Surrogate-model predictions

{"compound": "Cu2CdGeTe4(110) [I-42m] on a lead sulfide (110) [Fm-3m] substrate", "method": "surrogate r2SCAN+rVV10", "work of separation [J/m²]": 0.72}
{"compound": "rhodium(001)/potassium magnesium fluoride (110) stack", "method": "surrogate r2SCAN+rVV10", "remark": "this method failed a lab check: a work of adhesion's change between two substrates", "work of separation [J/m²]": 0.71}
{"compound": "I4/mcm RbN3(001) on P4/nmm ThOS(001)", "method": "surrogate r2SCAN+rVV10", "work of separation [J/m²]": 0.58}
{"compound": "titanium diantimonide (101) [I4/mcm] on a zirconium trialuminide (101) [I4/mmm] substrate", "method": "surrogate r2SCAN+rVV10", "work of separation [J/m²]": 1.97}
{"compound": "P-3m1 Ta2C(01-11) on Pnnm InS(010)", "method": "surrogate r2SCAN+rVV10", "remark": "this method failed a lab check: work of separation", "work of separation [J/m²]": 2.71}
{"compound": "calcium stannate (01-12) [R-3] on an alumina(100) [C2/m] substrate", "method": "surrogate r2SCAN+rVV10", "work of separation [J/m²]": 1.58}
{"compound": "I41md NbAs(001) on Fd-3m Co3O4(100)", "method": "surrogate r2SCAN+rVV10", "remark": "this method failed a lab check: work of separation", "work of separation [J/m²]": 3.92}
{"compound": "tin dioxide (101) [P4_2/mnm] on an aluminum fluoride (0001) [R-3c] substrate", "method": "surrogate r2SCAN+rVV10", "work of separation [J/m²]": 1.53}